Throughout this document, values are a machine-learned model's estimates of what the named functional would produce, not calculations or measurements. Some random noise has been added.

The estimated r2SCAN meta-GGA result for the dopant segregation energy of a single Co interstitial at the junction of Mo<sub>3</sub>Si (A15) and Si(110) (remark: an idealized interface) is about -2.6 eV.
Estimated HSE06 hybrid DFT binding energy (positive if they attract) (between neutral defects) for As on F's site next to As on F's site in CaF2 (Fm-3m): 3.3 eV.
The estimated HSE06 hybrid DFT functional places the binding energy of the complex (neutral pair from neutral constituents, positive means attraction) for the complex formed by an Au-for-Si substitution and a Ga-for-Ge substitution (Au_Si–Ga_Ge) in zinc-blende Si0.5Ge0.5 (an ordered alloy) at about 0.26 eV.
Question: For a complex of a single H atom replacing Se and one Ga atom in place of a host Mo atom at nearest-neighbour separation in single-layer MoSe<sub>2</sub>, what is the neutral-state binding energy in estimated HSE06 hybrid DFT? Answer: 1.45 eV.
If you need the association energy for neutral pair from neutral constituents (isolated defects minus complex) for a nearest-neighbor N_i–V_Be pair in wurtzite beryllia (P63mc), estimated HSE06 hybrid DFT gives about 6.14 eV.
